formula & symmetry & case & functional & result \\
\hline
CuZn(110) on LiCl(001) (rock salt structure) & - & - & ML-r2SCAN+rVV10 with HSE06 band edges & electron barrier 4.37 eV \\
cubic Mn & Im-3m & La in dilute solid solution & ML-r2SCAN meta-GGA & heat of solution from its element 2.37 eV \\